Machine-learning estimates, not calculations

We ran surrogate r2SCAN+rVV10 on the TiO(20-1) (C2/m)/AlSb(100) (F-43m) interface (remark: this method failed a lab check: work of separation) and found that its work per unit area to separate the interface into two free surfaces is 1.7 J/m2.